Learned estimates of DFT results for known or invented materials (not simulated directly)

Calculations on the AlP/Al₀.₆₂₅Ga₀.₃₇₅As₀.₀₆₂₅P₀.₉₃₇₅ heterojunction, pseudomorphic on GaP(001) with ML-HSE06 + spin-orbit coupling (remark: this method failed a lab check) yield a hole barrier from the first layer into the second of -0.30 eV.

Calculations on the In₀.₂₅Ga₀.₇₅As₀.₂₅P₀.₇₅/GaAs heterojunction, pseudomorphic on AlP(001) with ML-HSE06 + spin-orbit coupling (remark: this method failed a lab check) yield a hole barrier from the first layer into the second of -0.38 eV.

With ML-HSE06 + spin-orbit coupling, we obtain for Si0.96875Ge0.03125/Si0.46875Ge0.53125 on GaAs(110) (remark: this method failed a lab check) a hole barrier from the first layer into the second of -0.26 eV.

Calculations on the GaN/In₀.₂₅Al₀.₅₆₂₅Ga₀.₁₈₇₅N heterojunction, pseudomorphic on Al₀.₂₅Ga₀.₇₅N(0001) with ML-HSE06 + spin-orbit coupling (remark: this method failed a lab check) yield a hole barrier from the first layer into the second of 0.08 eV.

With ML-HSE06 + spin-orbit coupling, we obtain for the In₀.₁₂₅Ga₀.₈₇₅As₀.₆₈₇₅P₀.₃₁₂₅/In₀.₄₃₇₅Ga₀.₅₆₂₅As₀.₈₇₅P₀.₁₂₅ heterojunction, pseudomorphic on GaAs(001) (remark: this method failed a lab check) a hole barrier from the first layer into the second of -0.20 eV.

Calculations on the MgSe/CdS heterojunction, pseudomorphic on Hg₀.₅Cd₀.₅S(110) with ML-HSE06 + spin-orbit coupling (remark: this method failed a lab check) yield a hole barrier from the first layer into the second of -0.23 eV.

With ML-HSE06 + spin-orbit coupling, we obtain for the Mg₀.₇₅Zn₀.₂₅S/Ga₀.₅In₀.₅P heterojunction, pseudomorphic on Zn₀.₆₈₇₅Cd₀.₃₁₂₅S(001) (remark: this method failed a lab check) a hole barrier from the first layer into the second of -1.87 eV.

With ML-HSE06 + spin-orbit coupling, we obtain for the Al₀.₃₁₂₅In₀.₆₈₇₅P/Ga₀.₈₇₅In₀.₁₂₅P heterojunction, pseudomorphic on Ge(110) (remark: this method failed a lab check) a hole barrier from the first layer into the second of -0.14 eV.